ML estimates for known or invented materials (not simulated directly):

Ba1 Ge2 Sr3 (Pmc21), at T = 300 K | ML-DFT-r2SCAN | κL (isotopically pure) 0.84 W/m-K
BaZnF4 (I41/a), at 300 K | ML-DFT-r2SCAN | κL (isotopically pure) 1.20 W/m-K